Q: What does ML-r2SCAN+rVV10 give for the calcium iron manganese boride Ca$_{2}$FeMnB$_{2}$ [P-4m2]?
A: The maximum integrated spin magnetization within an atomic sphere is 2.20 Bohr magnetons.

Task: estimate the ML-r2SCAN meta-GGA result for CoTa$_{4}$Al intermetallic [F-43m].
Answer: maximum integrated spin magnetization within an atomic sphere 0.68 Bohr magnetons

Q: What does ML-r2SCAN meta-GGA give for La9Er2Sc5Zn3Ni2 [Pmm2] (remark: 4f moments left out)?
A: The maximum integrated spin magnetization within an atomic sphere is 0.23 Bohr magnetons.

Task: estimate the ML-r2SCAN meta-GGA result for SrSi4Ir4RuPt2 [Imm2].
Answer: maximum integrated spin magnetization within an atomic sphere 0.38 Bohr magnetons